ML-r2SCAN+rVV10 gives La₀.₈₈B₀.₁₂O₀.₈₃N₀.₄₄₇ glass (remark: a learned potential made the glass) a density of 6.0 g/cm³.